Output of a DFT surrogate (not first-principles results).

When Fm-3m MgSe(100) on Fm-3m ZrO2(111) is calculated with ML-r²SCAN+rVV10 with HSE06 band edges, the VBO (MgSe − ZrO₂) is 2.42 eV.
We ran ML-r²SCAN with HSE06 band edges on Sr on Sb's site in Sr2AgSbO6 (P21/c) (in the growth that favours it most) (remark: further charges may be stable) and found that its energy of defect formation with the Fermi level at the gap centre is 4.58 eV.
We ran ML-DFT (r2SCAN) on AlCu₃Ti (Cmcm) and found that its estimated energy gap is 0.00 eV.
When Ag₃Ni₁₆Si₃As₇ (R3m) is calculated with ML-DFT (r2SCAN), the shear modulus G is 47.7 GPa.
When Mg₁₁Ni₂ (I4̄3m) is calculated with ML-DFT (r2SCAN), the bulk resistivity at room temperature is 12.5 uOhm cm.
When the (130) surface of NiV₃B₅ (Cmcm) is calculated with ML-RPBE, the RPBE adsorption energy of H is -0.63 eV.
When the (101̄0) surface of GaCu₂La₃ (P3̄m1) is calculated with ML-DFT (r2SCAN), the surface energy per unit area is 0.96 J/m².
When a-Si₀.₆₇Na₀.₂Ti₀.₀₇Bi₀.₀₆O₁.₆₇ is calculated with ML-r²SCAN with HSE06's shift (remark: a learned potential made the glass; this method failed a lab check), the estimated optical band gap Eg from the Tauc plot is 4.64 eV.
We ran ML-r²SCAN on a learned potential's paths on diffusion of interstitial sulfur in Tb₆SbS₄ (P2/m) (path: the easiest) and found that its migration energy ΔEm is 1.30 eV.
When Ge₃Ti₂Cu₃ (P6₃/mcm) is calculated with ML-DFT (r2SCAN), the shear modulus G is 66 GPa.
We ran ML-DFT (r2SCAN) on MgCa₅O₆ (C2/m) and found that its electron effective mass m* is 0.64 m₀.
We ran ML-r²SCAN+rVV10 on Ca3Al6SnS11 (P3) and found that its compression modulus is 46.7 GPa.
When MoBiNaO₅ (P2₁) (at 300 K) is calculated with ML-DFT (r2SCAN), the kL (no isotope scattering) is 1.06 W/m·K.
When a Zr₂Cu/GaAs(110) Schottky junction is calculated with ML-DFT (r2SCAN), the energy per unit interface area is -0.83 J/m².
We ran ML-DFT (r2SCAN) on Cd₃Eu₂Sb₅I₃O₁₄ (P2₁/m) and found that its shear modulus G is 23.9 GPa.
When Pd₂₀Al₃Nb₇ (Pmmm) is calculated with ML-DFT (r2SCAN), the compression modulus is 201 GPa.
When PbLiF₃ (P2₁) is calculated with ML-DFT (r2SCAN), the hole effective mass is 4.2 m₀.
When Ca2Mg3GeTe6 (P2/c) (at 300 K) is calculated with ML-r²SCAN+rVV10, the kL (no isotope scattering) is 1.45 W/m·K.
We ran ML-hybrid DFT (HSE06) on TiMgNaSbO₆ (R3) and found that its estimated energy gap is 4.84 eV.
We ran ML-DFT (r2SCAN) on Re₂MgCN₂ (R3̄m) and found that its ΔEf is -0.36 eV/atom.
We ran an ML model of a dielectric-dependent hybrid+SOC on the interface of β-(Al₀.₇₅In₀.₂₅)₂O₃ with β-Al₀.₂₅In₀.₂₅Ga₁.₅O₃ on β-Al₀.₇₅In₀.₅Ga₀.₇₅O₃(010) (remark: this method failed a lab check) and found that its CBO (β-Al₀.₂₅In₀.₂₅Ga₁.₅O₃ − β-Al₁.₅In₀.₅O₃) is -0.81 eV.
We ran an ML model of a dielectric-dependent hybrid+SOC on the interface of LaAl₀.₇₅Sc₀.₂₅O₃ with AgTa₀.₅Sb₀.₅O₃ on SrTiO₃(001) (remark: this method failed a lab check) and found that its VBO (LaAl₀.₇₅Sc₀.₂₅O₃ − AgTa₀.₅Sb₀.₅O₃) is -0.40 eV.
We ran ML-RPBE on the (010) surface of Cs2ZrAs2 (Ibam) and found that its RPBE adsorption energy of N is 1.19 eV.
When monolayer MoSSe (Se side down) on AuAl2(111) is calculated with ML-r²SCAN+rVV10 with HSE06 band edges (remark: this method failed a lab check), the n-type Schottky barrier is 0.73 eV.